1. Sr4BiPO [#107]: ML-r2SCAN+rVV10 (remark: without LO-TO splitting) ω_max(Γ) 342 cm^-1